Machine-learning estimates, not calculations

When Ta2Ni(110) [I4/mcm] on a MoP(10-11) [P-6m2] substrate is calculated with surrogate r²SCAN+rVV10, the interfacial work of separation is 5.03 J/m^2.

When LaMg2(100) [Fd-3m] on a HfO2(111) [Fm-3m] substrate is calculated with surrogate r²SCAN+rVV10 (remark: this method failed a lab check: work of separation), the interfacial work of separation is 1.28 J/m^2.

When IrGe(101) [Pnma] on a PtSb(10-10) [P6_3/mmc] substrate is calculated with surrogate r²SCAN+rVV10, the interfacial work of separation is 1.95 J/m^2.

When Fm-3m Au(110) on Fm-3m PbTe(100) is calculated with surrogate r²SCAN+rVV10 (remark: this method failed a lab check: work of separation), the interfacial work of separation is 1.21 J/m^2.

When PrOI(001) [P4/nmm] on a BaTiO3(11-20) [R3m] substrate is calculated with surrogate r²SCAN+rVV10, the interfacial work of separation is 0.27 J/m^2.

When SrNbO3(010) [Pnma] on a BaZrN2(001) [P4/nmm] substrate is calculated with surrogate r²SCAN+rVV10 (remark: this method failed a lab check: work of separation), the interfacial work of separation is 3.18 J/m^2.

We ran surrogate r²SCAN+rVV10 on Pm-3m PaIr3(111) on Pm-3n V3Ge(100) and found that its interfacial work of separation is 4.33 J/m^2.

When P4/mmm TaRu(101) on Immm Na2PtO2(010) is calculated with surrogate r²SCAN+rVV10 (remark: this method failed a lab check: work of separation), the interfacial work of separation is 3.45 J/m^2.

We ran surrogate r²SCAN+rVV10 on ThRh3(111) [Pm-3m] on a Zr(0001) [P6_3/mmc] substrate and found that its interfacial work of separation is 4.36 J/m^2.

When LaNi2(110) [Fd-3m] on a TaRu(101) [P4/mmm] substrate is calculated with surrogate r²SCAN+rVV10, the interfacial work of separation is 3.67 J/m^2.

When HfMo2(111) [Fd-3m] on a SnS2(0001) [P-3m1] substrate is calculated with surrogate r²SCAN+rVV10 (remark: this method failed a lab check: work of separation), the interfacial work of separation is 3.66 J/m^2.

We ran surrogate r²SCAN+rVV10 on V3B2(201) [P4/mbm] on a BaSnO3(110) [Pm-3m] substrate (remark: this method failed a lab check: work of separation) and found that its interfacial work of separation is 3.51 J/m^2.

We ran surrogate r²SCAN+rVV10 on ZnWO4(010) [P2/c] on an AgCd2GaS4(100) [Pmn2_1] substrate and found that its interfacial work of separation is 0.62 J/m^2.

We ran surrogate r²SCAN+rVV10 on Ag3Sn(100) [Pmmn] on a PdCu3(111) [Pm-3m] substrate and found that its interfacial work of separation is 2.45 J/m^2.

We ran surrogate r²SCAN+rVV10 on the Mo5Si3(101)/Ru(0001) interface (remark: this method has passed no lab check, and failed one on pairs that react) and found that its interfacial work of separation is 5.26 J/m^2.

We ran surrogate r²SCAN+rVV10 on NiB(010) [Cmcm] on a RbBr(100) [Fm-3m] substrate (remark: this method failed a lab check: work of separation) and found that its interfacial work of separation is 0.37 J/m^2.

We ran surrogate r²SCAN+rVV10 on CoPt(100) [P4/mmm] on a BN(110) [F-43m] substrate (remark: this method failed a lab check: work of separation) and found that its interfacial work of separation is 2.76 J/m^2.

When Fm-3m Cu(100) on Pm-3m TmTl(111) is calculated with surrogate r²SCAN+rVV10, the interfacial work of separation is 2.4 J/m^2.

We ran surrogate r²SCAN+rVV10 on Mo3Al2C(110) [P4_132] on a Co2FeAl(110) [Fm-3m] substrate and found that its interfacial work of separation is 3.79 J/m^2.

We ran surrogate r²SCAN+rVV10 on Ru(0001) [P6_3/mmc] on a Cu(100) [Fm-3m] substrate and found that its interfacial work of separation is 3.93 J/m^2.

We ran surrogate r²SCAN+rVV10 on Pm-3m SrTl(110) on Pm-3m Ca3SnO(110) (remark: this method failed a lab check: work of separation) and found that its interfacial work of separation is 0.8 J/m^2.

We ran surrogate r²SCAN+rVV10 on the tetragonal zirconia-type HfO2(101)/Co(0001) interface (remark: this method failed a lab check: a work of adhesion's change between two substrates) and found that its interfacial work of separation is 1.41 J/m^2.

We ran surrogate r²SCAN+rVV10 on Ce(001) on C-ended W2C(110) (ζ-Fe2N structure) (remark: this method has passed no lab check, and failed one on pairs that react) and found that its interfacial work of separation is 3.99 J/m^2.

We ran surrogate r²SCAN+rVV10 on Pnma NiGe(001) on P41212 TeO2(110) (remark: this method failed a lab check: work of separation) and found that its interfacial work of separation is 0.94 J/m^2.

When SrZrO3(001) [Pnma] on a RbF(100) [Fm-3m] substrate is calculated with surrogate r²SCAN+rVV10, the interfacial work of separation is 0.67 J/m^2.

When TaN(10-10) [P-6m2] on a TaRuSb(100) [F-43m] substrate is calculated with surrogate r²SCAN+rVV10 (remark: this method failed a lab check: work of separation), the interfacial work of separation is 1.66 J/m^2.

We ran surrogate r²SCAN+rVV10 on P3221 SiO2(10-11) on F-43m BP(110) and found that its interfacial work of separation is 1.89 J/m^2.

We ran surrogate r²SCAN+rVV10 on P42/mnm MnF2(100) on Fm-3m HoN(100) and found that its interfacial work of separation is 0.82 J/m^2.

When RbCl(100) [Fm-3m] on a BaSe(100) [Fm-3m] substrate is calculated with surrogate r²SCAN+rVV10, the interfacial work of separation is 0.55 J/m^2.

We ran surrogate r²SCAN+rVV10 on K2O(111) [Fm-3m] on a SmSF(001) [P4/nmm] substrate and found that its interfacial work of separation is 0.39 J/m^2.

When Mg(0001) [P6_3/mmc] on a CuS(0001) [P6_3/mmc] substrate is calculated with surrogate r²SCAN+rVV10, the interfacial work of separation is 1.68 J/m^2.

We ran surrogate r²SCAN+rVV10 on CuAl2(211) [I4/mcm] on a PbS(100) [Fm-3m] substrate (remark: this method failed a lab check: work of separation) and found that its interfacial work of separation is 1.01 J/m^2.